Rough figures, taken from calculations and perturbed at random

Crystal & Space group & Case & Functional & Remark & Result \\
\hline
wurtzite GaN & P63mc & C on N's site next to Cd on Ga's site & approximate HSE06 & - & binding energy of the complex for C_N^× + Cd_Ga′ → (C_N–Cd_Ga)′ (positive means attraction) 0.4 eV \\
m-HfO2 & - & barium–indium defect pair (Ba_Hf–In_Hf) & approximate HSE06 & the host may rearrange around Ba_Hf–In_Hf(0); the host may rearrange around Ba_Hf(+1); a lower state of Ba_Hf(+1) may be missing & binding energy of the complex for Ba_Hf^• + In_Hf′ → (Ba_Hf–In_Hf)^× (positive means attraction) 1.03 eV \\